Rough figures, taken from calculations and perturbed at random

monoclinic HfO2, F_O-Y_Hf pair
functional: approximate HSE06
binding energy associated with F_O(0) + Y_Hf(-1) → F_O–Y_Hf(-1): 0.55 eV

wurtzite AlN, C_N substitution next to a Zn_Al substitution
functional: approximate HSE06
binding energy (Fermi level at the conduction band's bottom): -0.63 eV